1. (131) N3Ta2V surface (C2/m): ML-RPBE adsorption energy of CO by RPBE -1.0 eV